Estimates, from a fitted model

# ML-estimated direct gap [eV]; ML-estimated thermal conductivity k [W/mK]; ML-estimated band gap [electronvolts]; ML-estimated Debye characteristic temperature [K]; ML-estimated volume per atom [Å³]
SrSnSb2O8 4.19 4.10 3.46 370 14.00
Cs3MnO3 2.16 0.83 1.81 170 23.9
Ta0.4Hf0.5N0.5O1.6 3.04 3.31 2.50 430 11.57
KSn2Br5 3.21 0.498 3.15 140 31.9
SrHfB3N5 3.89 5.2 3.35 470 11.72
RbBaAsS4 3.04 0.99 2.93 180 28.8
GeS0.25Se0.75 1.30 1.40 1.27 230 22.2
Cs2AgDyBr1.5I4.5 3.41 0.276 3.28 110 40.8